Estimates from a network trained on simulations (not first-principles results):

ML-r²SCAN run on crystalline Pd gate on a-Al2O3 (remark: a learned potential made the glass) finished: unrelaxed work of separation = 0.98 J/m²
ML-r²SCAN run on ZrAsNb [Immm] finished: bulk modulus = 163 GPa
ML-r2SCAN+rVV10 run on BaMg3O4 [Cmc2_1] finished: formation energy = -2.91 eV per atom
ML-r²SCAN run on Cs2Hg(TeO3)2 [C2/m] finished: formation energy = -1.22 eV per atom
ML-r²SCAN run on Ca3AlAs3 [Pnma] finished: electronic permittivity = 8.4
ML-DD-RSH-CAM run on AuGaO2 [Cc], O vacancy (remark: further charges may be stable) finished: transition level above valence band (0/-1) = 1.39 eV
ML-HSE06+D3 run on Ac3YSc6O15 [F222] finished: static dielectric constant = 22.7
ML-r2SCAN+rVV10 run on Os(10-10) contact to 1L-InSe finished: unrelaxed work of separation = 3.60 J/m²
ML-HSEsol run on Cs5GeP3 [Pnma] finished: electronic permittivity = 5.35
ML-r2SCAN+rVV10 run on NaSbS2 [C2/c], at 300 K finished: isotopically pure lattice thermal conductivity = 1.44 W/(m K)
an ML model of a dielectric-dependent hybrid with spin–orbit coupling run on La0.5Y0.5InO3–BaSnO3 heterointerface, strained to NdScO3 (001) (remark: this method failed a lab check) finished: hole barrier from the first layer into the second = 0.77 eV
ML-r2SCAN with hybrid band edges run on Ga2AsSb with an a-Tb2O3 overlayer (remark: a learned potential made the glass; this method failed a lab check; 4f levels left out) finished: electron barrier = 2.10 eV
ML-r2SCAN+rVV10 with HSE06 band edges run on Ga2O3(10-11) [R-3c] on a BN(0001) [P6_3/mmc] substrate finished: valence offset (film less substrate) = -2.40 eV
ML-r²SCAN run on Gd4Si2O7S3 [P1] finished: hole mass = 2.22 m_e
ML-r2SCAN with hybrid band edges run on Si3Ge with an a-Si0.6Hf0.4O1.45N0.36 overlayer (remark: a learned potential made the glass; this method failed a lab check) finished: electron barrier = 2.14 eV
ML-r²SCAN run on crystalline Ta3Ir on amorphous Al2O3 with 7 O/nm² between them (remark: a learned potential made the glass; this method failed a lab check) finished: effective work function = 4.44 eV